crystal & symmetry & system & theory & remark & defect formation energy E$_{f}$ (E$_{F}$ at midgap, most favorable chemical potentials) [eV] \\
\hline
CdBr2 & P1 & S on Br's site & an ML model of the study of a defect (r2SCAN+rVV10, against HSE06's band edges, with one trapped carrier's self-interaction removed) & further charges may be stable & 0.9 \\